# Machine-learning estimates for known or invented materials (not simulated directly)

Calculations on the point defect Ti_Cd in K2CdSnSe2S2 (space group Fmm2, no. 42) with ML-hybrid DFT (HSE06) (remark: further charges may be stable) yield an E(0/-) - E_VBM of 2.74 eV.
Calculations on the (110) surface plane of WTe2O7 (space group Pmn2_1, no. 31) (from the bulk band edges) with ML-hybrid DFT (HSE06) yield an ionization energy of 8.07 eV.
Calculations on Ba2Mg3Al3In3S14 (space group P-1, no. 2) with ML-r2SCAN+rVV10 yield a bulk modulus B_0 of 42.3 GPa.
With ML-r2SCAN+rVV10 with HSE06 band edges, we obtain for 1L TiS3 on an Os(0001) electrode (remark: this method failed a lab check) a Schottky barrier Φ_n of 0.05 eV.